Estimated by a model fitted to DFT

1. cubic ZnS, first-neighbour pair formed by the S vacancy and Ga at a site normally held by S: surrogate HSE06 energy lowering upon pairing, Ga_S(0) + v_S(+2) → Ga_S–v_S(+2) 0.53 eV
2. α-quartz SiO2, N on O's site next to Sr on Si's site: ML-estimated HSE06 (remark: shallow levels aren't counted) CBM-referenced depth of ε(-2/-3) 2.01 eV
3. 4H-SiC, Mn_C-N_Si pair: estimated HSE06 association energy for Mn_C(0) + N_Si(0) → Mn_C–N_Si(0) 2.96 eV
4. ZrSiO4 in I41/amd, nitrogen replacing an oxygen atom paired with sulfur on the oxygen site: ML-HSE06 pair binding energy at total charge -1 0.05 eV
5. silicon, nearest-neighbour pair of an extra C atom between lattice sites and the Fe_i defect: surrogate HSE06 Fermi-level-dependent binding energy at mid-gap 1.34 eV
6. tetragonal ZrO2, Ar_i in the 0 charge state: estimated HSE06 long-range migration barrier 1.26 eV
7. wurtzite ZnO, nearest-neighbor pair of a Cl_i interstitial and aluminum replacing a zinc atom: estimated HSE06 binding energy in the neutral charge state -0.62 eV
8. monoclinic HfO2 in P21/c, P occupying one Hf site in the first coordination shell of Se substituting for O: ML-predicted HSE06 binding energy with pair and constituents neutral 1.43 eV
9. alpha-Al2O3, single Hf atom replacing Al immediately neighbouring the Cl_i defect: ML-predicted HSE06 energy lowering upon pairing, Hf_Al(0) + Cl_i(-1) → Hf_Al–Cl_i(-1) 1.2 eV
10. HfZrO4 in Pc, B substituting for Hf next to a Li atom occupying a Zr site, an ordered alloy: estimated HSE06 binding energy for B_Hf(-1) + Li_Zr(-3) → B_Hf–Li_Zr(-4) 0.12 eV
11. wurtzite GaN in P63mc, C on N's site next to interstitial N: estimated HSE06 (remark: shallow levels aren't counted) ε(+4/+3) measured down from the conduction band edge 2.87 eV
12. hexagonal La2O3, Ge-on-La substitution immediately neighbouring the Cl-on-O substitution: ML-estimated HSE06 neutral complex dissociation energy 3.18 eV